# Neural-network predictions for known or invented materials

| Compound | Space group | Functional | Estimated SOC-corrected minimum direct gap [eV] |
|---|---|---|---|
| monoclinic indium iridium sulfide (InIrS₃) | C2, #5 | ML-r2SCAN+rVV10 | 1.2 |
| rhombohedral FrZn₂(BO₃)Cl₂ | R32, #155 | ML-GW (G0W0@r2SCAN) | 7.2 |
| rhombohedral Sr₂SeBr₂ | R3̄m, #166 | ML-HSE06 | 4.5 |
| triclinic SbBrCl₆ | P1̄, #2 | ML-r2SCAN+rVV10 | 1.7 |
| rhombohedral CsPF₆ (caesium hexafluorophosphate) | R3̄m, #166 | ML-HSE06 | 9.1 |
| monoclinic Au₂B₂SeS₃ | C2, #5 | ML-HSE06 | 2.3 |
| TlCdAlF6 | Imma | ML-HSE06 | 6.1 |
| rhombohedral lutetium iridium iodide (Lu₇IrI₁₂) | R3̄, #148 | ML-HSE06 | 0.7 |
| triclinic B₃₆H₂₀N₁₀S₁₀As₂ | P1̄, #2 | ML-HSE06 | 3.2 |
| Sr6Ga7Sb6As4P | Cmce | ML-r2SCAN+rVV10 | 0.3 |
| tetragonal Se₂₀H₂₀S₄Sn | I4̄, #82 | ML-r2SCAN+rVV10 | 1.9 |
| monoclinic tin cadmium selenide (SnCdSe₂) | Pc, #7 | ML-r2SCAN+rVV10 | 1.2 |
| trigonal strontium manganese antimonide (SrMnSb) | P3m1, #156 | ML-r2SCAN+rVV10 | 0.6 |
| Rb4Hf3Sn3P4Pd5 | F222 | ML-r²SCAN | 0.5 |
| triclinic bismuth niobium oxide (Bi₃NbO₇) | P1̄, #2 | ML-GW (G0W0@r2SCAN) | 3.6 |
| K34GeO21 | R-3m | ML-r²SCAN | 0.7 |
| orthorhombic Cs₁₀Mn₅Cl₈F₁₂ | Cmcm, #63 | ML-HSE06 | 5.2 |
| orthorhombic La₃C₂TaO₁₁ | Pmc2₁, #26 | ML-r²SCAN | 4.2 |
| rhombohedral barium strontium telluride (BaSrTe₂) | R3̄m, #166 | ML-HSE06 | 2.7 |
| monoclinic Cs₂SbP₂Se₄S₇ | P2₁/c, #14 | ML-GW (G0W0@r2SCAN) | 2.8 |
| triclinic Ca₄BiS₂Br | P1̄, #2 | ML-r2SCAN+rVV10 | 1.0 |
| orthorhombic KZn₂HP₂O₈ | Cmce, #64 | ML-r²SCAN | 4.7 |
| Ta6Nb2Ga3IBr20 | Fdd2 | ML-HSE06 | 1.3 |
| LaBiO2Se | P3m1 | ML-HSE06 | 2.4 |